Machine-learned estimates follow: all values approximate what the named method would give, and none is a calculation or measurement. Some random noise has been added.

The entry for Sb(0001) in contact with TiO2(110) (rutile structure) across an interface containing 4.2 O atoms per square nanometre (remark: not checked against measurements) records the ML-predicted r2SCAN film-substrate work of separation (including relaxation, with the impurity remaining on the surface where it is more stable) as 0.7 J/m2.
Using ML-predicted r2SCAN, we find that the interface segregation energy for the Al interstitial at the interface of Ta2Si (CuAl2 type) on SiGe(001) (remark: an idealized interface) is about -2.58 eV.
Here the bulk-to-interface segregation energy for Bi at a site normally held by Si at the interface of Si(001) with an overlayer of YIn3 (relaxed from COD 1539399) (remark: an idealized interface) is given by ML-predicted r2SCAN as -1.51 eV.
Next is the nearest-neighbour pair of a single Te atom replacing O and Co at a site normally held by Hf in hafnon, HfSiO4 (remark: all defects neutral), where ML-predicted HSE06 puts the binding energy at about 3.66 eV.
Note on the Te-on-Ge substitution at the interface between ZrNi3 and Ge(001) (remark: an idealized interface): bulk-to-interface transfer energy (dopant energy at the best interface site minus that in the semiconductor) with ML-predicted r2SCAN is about -1.9 eV.
At the ML-predicted r2SCAN level, the segregation energy per dopant atom for an interface between YRh and Si(111) containing the In-on-Si substitution (remark: an idealized interface) is -1.60 eV.
The ML-predicted HSE06 number for the complex binding energy (sum of the two neutral formation energies minus that of the neutral pair) of Ta at an interstitial site adjacent to one F atom in an interstitial position in SiC (F-43m) is 2.48 eV.
